Estimates for ideal, clean interfaces

| Compound | Method | Remark | Result |
|---|---|---|---|
| V₃B₄(001) [Immm] deposited on InAs(110) [F-43m] | ML-estimated r2SCAN+rVV10 | this method failed a lab check: work of separation | work of interfacial separation 2.64 J m-2 |
| PrH₂(110) [Fm-3m] deposited on Ba₃As₂O₈(01-12) [R-3m] | ML-estimated r2SCAN+rVV10 | this method failed a lab check: work of separation | work of interfacial separation 1.18 J m-2 |
| Mg₃NF₃(100) [Pm-3m] deposited on Mg₂NF(001) [I4₁/amd] | ML-estimated r2SCAN+rVV10 | - | work of interfacial separation 2.02 J m-2 |
| Ni₃Si(110) [Pm-3m] deposited on HoTl(110) [Pm-3m] | ML-estimated r2SCAN+rVV10 | - | work of interfacial separation 3.45 J m-2 |
| Im-3m Ta(110) on I4/mmm HfH2(112) | ML-estimated r2SCAN+rVV10 | - | work of interfacial separation 3.12 J m-2 |
| Pd₇Se₂(100) [P2₁/c] deposited on CaCrO₄(110) [I4₁/amd] | ML-estimated r2SCAN+rVV10 | this method failed a lab check: work of separation | work of interfacial separation 0.61 J m-2 |
| Ga₂O₃(01-12) [R-3c] deposited on GeSb₂Te₄(0001) [R-3m] | ML-estimated r2SCAN+rVV10 | - | work of interfacial separation 0.4 J m-2 |
| PaAs₂(001) [P4/nmm] deposited on CsICl₂(11-20) [R-3m] | ML-estimated r2SCAN+rVV10 | this method failed a lab check: work of separation | work of interfacial separation 0.82 J m-2 |
| Sb(0001) [R-3m] deposited on ZrH₂(112) [I4/mmm] | ML-estimated r2SCAN+rVV10 | - | work of interfacial separation 1.18 J m-2 |
| TbMg(100) [Pm-3m] deposited on SnO(001) [P4/nmm] | ML-estimated r2SCAN+rVV10 | this method failed a lab check: work of separation | work of interfacial separation 1.8 J m-2 |
| TmAu(100) [Pm-3m] deposited on CrB₄(101) [Pnnm] | ML-estimated r2SCAN+rVV10 | - | work of interfacial separation 3.43 J m-2 |
| PtSe₂(0001) [P-3m1] deposited on Er₂O₂Se(0001) [P-3m1] | ML-estimated r2SCAN+rVV10 | this method failed a lab check: work of separation | work of interfacial separation 0.56 J m-2 |
| Pd₃Te₂(110) [Cmcm] deposited on NaErS₂(0001) [R-3m] | ML-estimated r2SCAN+rVV10 | this method failed a lab check: work of separation | work of interfacial separation 0.69 J m-2 |
| YB₆(110) [Pm-3m] deposited on RuAl(110) [Pm-3m] | ML-estimated r2SCAN+rVV10 | - | work of interfacial separation 3.88 J m-2 |
| Fm-3m Rb2SnCl6(100) on Pca21 ZrO2(110) | ML-estimated r2SCAN+rVV10 | - | work of interfacial separation 0.43 J m-2 |
| P63/mcm Nb5N6(10-10) on Fd-3m YRh2(110) | ML-estimated r2SCAN+rVV10 | - | work of interfacial separation 3.49 J m-2 |
| Ir₂Si(010) [Pnma] deposited on Dy₂O₃(110) [Ia-3] | ML-estimated r2SCAN+rVV10 | this method failed a lab check: work of separation | work of interfacial separation 1.69 J m-2 |
| OsSb₂(110) [Pnnm] deposited on Si₃N₄(10-10) [P31c] | ML-estimated r2SCAN+rVV10 | - | work of interfacial separation 1.34 J m-2 |
| SrBi₂Ta₂O₉(100) [Cmc2₁] deposited on CaTiO₃(100) [Pnma] | ML-estimated r2SCAN+rVV10 | - | work of interfacial separation 1.24 J m-2 |
| TaN(10-11) [P-6m2] deposited on MoP₂(111) [Cmc2₁] | ML-estimated r2SCAN+rVV10 | - | work of interfacial separation 3.94 J m-2 |
| ZrRu(111) [Pm-3m] deposited on InS(010) [Pnnm] | ML-estimated r2SCAN+rVV10 | this method failed a lab check: work of separation | work of interfacial separation 3.21 J m-2 |
| Mo₂B(001) [I4/mcm] deposited on BaTiO₃(100) [P4mm] | ML-estimated r2SCAN+rVV10 | this method failed a lab check: work of separation | work of interfacial separation 3.46 J m-2 |
| Cu₃TaS₄(100) [P-43m] deposited on Rb₂S₃(010) [Cmc2₁] | ML-estimated r2SCAN+rVV10 | - | work of interfacial separation 0.94 J m-2 |
| Ce(111)/YAlO₃(001) interface | ML-estimated r2SCAN+rVV10 | this method failed a lab check: a work of adhesion's change between two substrates | work of separation (WoS) 1.88 J m-2 |
| Fm-3m TaC(100) on I4/mmm Ba2ZrS4(001) | ML-estimated r2SCAN+rVV10 | this method failed a lab check: work of separation | work of interfacial separation 0.87 J m-2 |
| DyH₂(111) [Fm-3m] deposited on PrMg(111) [Pm-3m] | ML-estimated r2SCAN+rVV10 | - | work of interfacial separation 1.32 J m-2 |
| P-6m2 NbN(10-10) on Pnma SrZrO3(010) | ML-estimated r2SCAN+rVV10 | this method failed a lab check: work of separation | work of interfacial separation 1.83 J m-2 |
| Pt(100) [Fm-3m] deposited on Ag₂SeO₄(111) [Fddd] | ML-estimated r2SCAN+rVV10 | this method failed a lab check: work of separation | work of interfacial separation 1.31 J m-2 |
| P63/mmc VP(10-10) on I4/mcm CsN3(100) | ML-estimated r2SCAN+rVV10 | this method failed a lab check: work of separation | work of interfacial separation 0.25 J m-2 |
| ThRh₃(100) [Pm-3m] deposited on Sr₂NI(0001) [R-3m] | ML-estimated r2SCAN+rVV10 | this method failed a lab check: work of separation | work of interfacial separation 1.17 J m-2 |
| Pd₂Ge(11-21) [P-62m] deposited on Cd(0001) [P6₃/mmc] | ML-estimated r2SCAN+rVV10 | - | work of interfacial separation 1.79 J m-2 |
| LaNi₂(111) [Fd-3m] deposited on In₂Ge₂O₇(010) [C2/m] | ML-estimated r2SCAN+rVV10 | this method failed a lab check: work of separation | work of interfacial separation 2.71 J m-2 |